Ni48Fe34P13Y5 metallic glass was studied in ML-r2SCAN meta-GGA (remark: a learned potential made the glass; the modulus is about 15% above a fully relaxed glass's), where its elastic modulus equals 122 GPa.